Q: What does an ML model of a learned potential give for amorphous (SiO$_{2}$)$_{0.639}$(Ta$_{2}$O$_{5}$)$_{0.211}$(Al$_{2}$O$_{3}$)$_{0.15}$?
A: The density is 3.81 g/cm³.